Rough figures, taken from calculations and perturbed at random.

With the approximate DFT (r2SCAN) functional, the migration energy (E$_m$) parallel to [1 2 $\bar{1}$] for Ge migration by the interstitial mechanism in LaAlO3 (R-3c, rhombohedral, charge +4) works out to 1.3 eV.
Method: approximate DFT (r2SCAN); property: migration energy barrier E$_m$ parallel to the (0 0 1) plane; structure: Hf migration by the vacancy mechanism in YOF (R-3m, rhombohedral, on Y's site, paired with a vacancy of Y, charge -2); value: about 2.93 eV.
Approximate hybrid DFT (HSE06) predicts the migration energy barrier E$_m$ parallel to the (1 1 $\bar{1}$) plane for Au migration by the interstitial mechanism in BAs (F-43m, zinc-blende, charge -1) to be 2.01 eV.
Our approximate hybrid DFT (HSE06) estimate of the three-dimensional migration energy for migration of the Ti$_\text{In}$–V$_\text{In}$ pair in bixbyite indium oxide (Ia$\bar{3}$, 2- charge state) (remark: The lowest form's or the saddle's largest moves, in the smaller cell and then in HSE06, add up to over 0.8 Å, so HSE06's value is less sure) is 2.76 eV.
Approximate DFT (r2SCAN) | Na migration by the interstitial mechanism in HfO2 (Pca21, polar orthorhombic, charge +1) (remark: 2 of the search's elastic bands or relaxations gave no result, which could hide a lower path) | migration energy (E$_m$) parallel to [0 0 1] | about 2.39 eV
The entry for Be migration by the vacancy mechanism in MgO (Fm-3m, rock-salt, on Mg's site, paired with a vacancy of Mg, charge -2) records the approximate hybrid DFT (HSE06) three-dimensional migration energy as 1.4 eV.
If approximate hybrid DFT (HSE06) is used for Fe interstitial migration in ZnO (zinc oxide) (2+ charge state, unpaired electrons: 4), the resulting migration energy barrier E$_m$ parallel to the (0 0 1) plane is about 0.11 eV.
Turning to migration of the N$_\text{O}$–V$_\text{O}$ pair in tetragonal strontium titanate (I4/mcm, 1+ charge state) (remark: The test that the top is a first-order saddle didn't settle), the approximate hybrid DFT (HSE06) three-dimensional migration energy amounts to about 0.9 eV.
For Mn interstitial migration in monoclinic hafnium oxide (P2$_1$/c, 2+ charge state, unpaired electrons: 3) (remark: If the spin changes on the way, to 5 unpaired electrons, the barrier in r2SCAN could be as low as 2.97 eV; If the spin changes on the way, to 5 unpaired electrons, the barrier in HSE06 could be as low as 2.69 eV), the migration energy (E$_m$) parallel to [1 0 1] at the approximate hybrid DFT (HSE06) level of theory is 3.71 eV.
As for migration of the Al$_\text{Hf}$–V$_\text{Hf}$ pair in polar orthorhombic hafnium oxide (Pca2$_1$, 5- charge state) (remark: The guest and the vacancy have formal charges of one sign, so they may repel, and be kept together only by the definition), the migration energy (E$_m$) parallel to [0 0 1] with approximate DFT (r2SCAN) comes out at 2.1 eV.
Question: For migration of the S$_\text{O}$–V$_\text{O}$ pair in tetragonal tin monoxide (P4/nmm, neutral charge state) (remark: The lowest form's or the saddle's largest moves, in the smaller cell and then in HSE06, add up to over 0.8 Å, so HSE06's value is less sure), what is the migration energy barrier E$_m$ parallel to the (0 0 1) plane in approximate hybrid DFT (HSE06)? Answer: about 1.45 eV.
